Machine-learning estimates, not calculations

Crystal  Method  Remark  Interfacial work of separation [J/m²]
Pm-3m ScPt3(100) on F-43m YPtSb(110)  ML-estimated r²SCAN+rVV10  this method failed a lab check: work of separation  2.97
RbI(110) deposited on CaMoO4(112)  ML-estimated r²SCAN+rVV10  -  0.51
ZrW2(111) deposited on PdCoO2(01-12)  ML-estimated r²SCAN+rVV10  -  3.97
TaB(111) deposited on FeSn(10-10)  ML-estimated r²SCAN+rVV10  -  2.92
Ni5Ge3(110) deposited on ZnO(0001)A  ML-estimated r²SCAN+rVV10  this method failed a lab check: work of separation  2.4
NiS(02-21) deposited on rhombohedral GeTe(11-20)  ML-estimated r²SCAN+rVV10  this method failed a lab check: work of separation  0.76
P-4m2 Si3Ge(110) [diamond structure (100)] on Fm-3m Ba2MgWO6(100)  ML-estimated r²SCAN+rVV10  -  1.94
P63/mmc Hf(0001) on R-3c IrF3(0001)  ML-estimated r²SCAN+rVV10  this method failed a lab check: work of separation  5.85